Properties predicted by machine learning for real and hypothetical materials.

[ML-r²SCAN+rVV10] lead(II) oxide (001) covered by copper(001) (remark: this method failed a lab check): ideal work of separation (W_sep) = 0.74 J/m^2
[ML-r²SCAN+rVV10] molybdenum monoboride (110) covered by bismuth(0001) (remark: this method failed a lab check): ideal work of separation (W_sep) = 1.15 J/m^2
[ML-r²SCAN+rVV10] lanthanum aluminate (11−20) covered by iridium(001) (remark: this method failed a lab check): ideal work of separation (W_sep) = 1.76 J/m^2
[ML-r²SCAN+rVV10] palladium silicide (10−11) covered by indium(101) (remark: this method failed a lab check): ideal work of separation (W_sep) = 1.91 J/m^2
[ML-r²SCAN+rVV10] dititanium nitride (111) covered by palladium(111) (remark: this method failed a lab check): ideal work of separation (W_sep) = 3.96 J/m^2
[ML-r²SCAN+rVV10] molybdenum disilicide (101) covered by Cu3Au(111) (remark: this method failed a lab check): ideal work of separation (W_sep) = 3.10 J/m^2
[ML-r²SCAN+rVV10] N-terminated Ti3AlN(001) covered by nickel monoaluminide (110) (remark: this method failed a lab check): ideal work of separation (W_sep) = 2.69 J/m^2
[ML-r²SCAN+rVV10] Zn(0001) on BeAl2O4(100) (olivine structure) (remark: this method failed a lab check): ideal work of separation (W_sep) = 1.24 J/m^2
[ML-r²SCAN+rVV10] Ga(010) on LiAlO2(100) (γ-LiAlO2 structure) (remark: this method failed a lab check): ideal work of separation (W_sep) = 0.32 J/m^2
[ML-r²SCAN+rVV10] Co(0001) on Nb-ended Nb2AlC(0001) (211 MAX structure) (remark: this method failed a lab check): ideal work of separation (W_sep) = 5.12 J/m^2
[ML-r²SCAN+rVV10] molybdenum dioxide (−101) covered by iridium(111) (remark: this method failed a lab check): ideal work of separation (W_sep) = 1.63 J/m^2
[ML-r²SCAN+rVV10] gallium nitride (10−10) covered by osmium(0001) (remark: this method failed a lab check): ideal work of separation (W_sep) = 2.46 J/m^2